Machine-learning estimates, not calculations

crystal & method & remark & result \\
\hline
WS$_{2}$ (0001) [P6$_{3}$/mmc] with a Ba$_{2}$MgWO$_{6}$ (111) [Fm-3m] overlayer & estimated r2SCAN+rVV10 & - & work of separation (WoS) 0.57 J m-2 \\
Bi (01-12) [R-3m] with a Pd$_{2}$Ge (10-10) [P-62m] overlayer & estimated r2SCAN+rVV10 & - & work of separation (WoS) 1.69 J m-2 \\
LaRh (010) [Cmcm] with a Nb$_{3}$Pt (100) [Pm-3n] overlayer & estimated r2SCAN+rVV10 & - & work of separation (WoS) 2.82 J m-2 \\
Sr$_{2}$NBr (0001) [R-3m] with a HfSi$_{2}$ (010) [Cmcm] overlayer & estimated r2SCAN+rVV10 & this method failed a lab check: work of separation & work of separation (WoS) 0.56 J m-2 \\
Ga$_{4}$GeO$_{8}$ (001) [C2/m] with a NdMg$_{2}$ (100) [Fd-3m] overlayer & estimated r2SCAN+rVV10 & this method failed a lab check: work of separation & work of separation (WoS) 2.87 J m-2 \\
Ti$_{5}$Se$_{4}$ (110) [I4/m] with a Ti$_{3}$AlC$_{2}$ (0001) [P6$_{3}$/mmc] overlayer & estimated r2SCAN+rVV10 & - & work of separation (WoS) 2.43 J m-2 \\
Pnma YF3(010) on C2/m BiSe2(100) & estimated r2SCAN+rVV10 & - & work of separation (WoS) 0.22 J m-2 \\
Ga-terminated Ti$_{2}$GaC (0001)/Al (001) interface & estimated r2SCAN+rVV10 & this method has passed no lab check, and failed one on pairs that react & interfacial cleavage energy 2.2 J m-2 \\
Fd-3m Mg2GeO4(110) on Fd-3m ZnCr2O4(110) & estimated r2SCAN+rVV10 & - & work of separation (WoS) 4.18 J m-2 \\
Ag$_{2}$BaS$_{2}$ (10-11) [P-3m1] with an Au (110) [Fm-3m] overlayer & estimated r2SCAN+rVV10 & this method failed a lab check: work of separation & work of separation (WoS) 1.25 J m-2 \\
MgF$_{2}$ (100) [P4$_{2}$/mnm] with an AuSn$_{4}$ (010) [Ccce] overlayer & estimated r2SCAN+rVV10 & this method failed a lab check: work of separation & work of separation (WoS) 0.26 J m-2 \\
I222 Ag2BaSnS4(100) on Fm-3m Na2Se(111) & estimated r2SCAN+rVV10 & - & work of separation (WoS) 0.25 J m-2 \\